## Al2LaNb3N in No. 227
ML-r2SCAN results
unscreened Drude plasma frequency ħω_p: 2.07 eV

## CoGaBa5Sb6 in No. 215
ML-r2SCAN+rVV10 results
unscreened Drude plasma frequency ħω_p: 1.33 eV

## Ir12Y2P7 in No. 174
ML-r2SCAN results
unscreened Drude plasma frequency ħω_p: 1.94 eV

## ordered Fe2Ga0.5Al2.5 in No. 139
ML-r2SCAN results
unscreened Drude plasma frequency ħω_p: 3.10 eV

## AgPt4Mg5 in No. 123
ML-r2SCAN results
unscreened Drude plasma frequency ħω_p: 6.63 eV

## AgCu2Pd8 in No. 12
ML-r2SCAN results
unscreened Drude plasma frequency ħω_p: 4.35 eV

## HfTi6Sn4 in P-6m2
ML-r2SCAN results
unscreened Drude plasma frequency ħω_p: 2.10 eV

## GaPt5Sn4 in No. 38
ML-r2SCAN results
unscreened Drude plasma frequency ħω_p: 5.29 eV

## WPd6Ti5 in Cmmm
ML-r2SCAN results
unscreened Drude plasma frequency ħω_p: 4.05 eV

## MnNbCo2 in C222
ML-r2SCAN results
unscreened Drude plasma frequency ħω_p: 3.24 eV

## GaSn6Ca5 in No. 38
ML-r2SCAN results
unscreened Drude plasma frequency ħω_p: 3.65 eV

## Pt2Ir15Co3Zn2Sr2 in No. 157
ML-r2SCAN results
unscreened Drude plasma frequency ħω_p: 3.41 eV

## CoTe in No. 194
ML-r2SCAN results
unscreened Drude plasma frequency ħω_p: 3.44 eV

## La3Sb5 in P-62m
ML-r2SCAN results
unscreened Drude plasma frequency ħω_p: 2.56 eV

## Au4Pd4Ni2AlMn2Mg in No. 164
ML-r2SCAN results
unscreened Drude plasma frequency ħω_p: 5.12 eV

## PtLa4CSe2 in No. 166
ML-r2SCAN results
unscreened Drude plasma frequency ħω_p: 2.06 eV